| crystal | space group | functional | static dielectric constant ε$_0$ |
|---|---|---|---|
| Mn4NbMo3O14 | Cm | ML-r2SCAN+U and HSE06 | 22 |
| MnZnTe$_2$ | No. 31 | ML-r2SCAN and r2SCAN+rVV10 | 10 |